Values estimated by a neural network for real and hypothetical materials (not first-principles results):

ML-r2SCAN gives Rb2LaReN4 (Pc) a bulk modulus of 42.0 GPa.
ML-r2SCAN gives Mo3Ge on Si(111), with Au segregation an interface energy of 0.92 J/m².
ML-r2SCAN predicts that the neutral O vacancy in Ca2SiO4 (P2_1/c) (oxygen-rich environment) has a defect formation energy of 6.11 eV.
ML-HSE06 predicts that LaAl2S4 (P4/nnc) has an estimated band gap of 1.97 eV.